Properties predicted by machine learning for materials that may not exist (not first-principles results).

According to ML-r2SCAN+rVV10, non-crystalline Si$_{0.67}$Al$_{0.17}$Zr$_{0.11}$B$_{0.05}$O$_x$N$_y$ (N/(N+O) = 0.16) (remark: a learned potential made the glass) has a density ρ of 2.8 g/cm3.
At the ML-r2SCAN with HSE06 band edges level, an indium-on-cadmium substitution in CdZn$_3$Se$_4$ (P$\bar{4}$3m, cubic) (under the most favorable growth conditions for the defect) (remark: further charges may be stable) shows a formation energy with the Fermi level at midgap of -0.3 eV.
According to ML-r2SCAN, Ti6NiS2 (P-62m) has a Drude plasma frequency of 2.8 eV.
According to ML-r2SCAN+rVV10, In2GeSb2SiO12 (Cmm2) has a K$_0$ of 219 GPa.
At the ML-r2SCAN level, a neutral vacancy on the polonium sublattice in Sr$_4$Po$_3$Se$_{10}$ (Cmce, orthorhombic) (Po-rich) shows a formation energy of 1.8 eV.
At the ML-r2SCAN+rVV10 with HSE06 band edges level, Ta$_2$C(0001)/BaMg$_2$P$_2$(0001) (remark: this method failed a lab check) shows an n-type SBH of 0.0 eV.
At the ML-r2SCAN+rVV10 with HSE06 band edges level, Fm-3m Li2O(111) on P3121 AlPO4(0001) shows a valence band offset E$_v$(film) − E$_v$(substrate) of 2.1 eV.
According to ML-r2SCAN+U, TiSe2O5 (C2/c) has a rigidity modulus of 31 GPa.